These notes report only estimates from a machine-learned model of what the named methods would give, not calculations or measurements. Some random noise has been added.

The entry for Hf₃Si₂ (U3Si2 type) on Si(001) with one carbon atom in place of a host Si atom at the interface (remark: an idealized interface) records the ML-r2SCAN interfacial segregation energy as about -0.91 eV.
The ML-r2SCAN prediction for the segregation energy of the C₄₉-TiSi₂ (C49)/Ge(001) interface with interstitial palladium (remark: an idealized interface) is -2.4 eV.
Within the ML-r2SCAN approximation, the interfacial dopant segregation energy for the manganese interstitial in the interfacial region of IrSi/SiGe(110) (remark: an idealized interface) takes the value -1.87 eV.
For the Ti_i defect sitting between the Sn film and the Si(110) surface (remark: an idealized interface), the segregation energy per dopant atom expected from ML-r2SCAN is -1.4 eV.
Density functional theory with ML-r2SCAN puts the interfacial segregation energy for the In_Si substitutional defect at the plane of contact between a-HfO₂ and Si₃Ge(001) (remark: an idealized interface; a learned potential made the glass) at -0.30 eV.
For aluminum on the Si sublattice at the buried interface of Ru-covered Si(111) (remark: an idealized interface), the ML-r2SCAN segregation energy (energy change on moving the dopant from inside the semiconductor to its most stable interface site) is -0.99 eV.
